1. Y2Cu2O5 [Pna21]: ML-r²SCAN (remark: without LO-TO splitting) highest-frequency Γ mode without LO–TO splitting 637 cm-1
2. Pr2TeO6 [P2_12_12_1]: ML-r2SCAN+U enthalpy of formation -2.79 eV per atom
3. SrTh2S5 [P21/c]: ML-r2SCAN+rVV10 directionally averaged lattice thermal conductivity κ_l at 300 K for a monoisotopic composition (Peierls–Boltzmann equation, r2SCAN) 2.02 W m⁻¹ K⁻¹
4. Pd2B–Ge(111) interface: ML-r²SCAN interface energy 0.19 J m-2
5. Ta3B4–AlGaN2(000-1) interface: ML-r2SCAN with HSE06 band edges (remark: this method failed a lab check) Schottky barrier to the conduction band 1.50 eV
6. Be(0001) deposited on C-ended tungsten carbide-type WC(0001): ML-r2SCAN+rVV10 (remark: this method failed a lab check) W_sep 5.45 J m-2
7. Pb3SeS2 [Fm-3m]: ML-r2SCAN+rVV10 bulk elastic modulus 58 GPa
8. (NH4)2PdBr6(311) slab [Fm-3m]: ML-r2SCAN+rVV10 ionisation energy 6.34 eV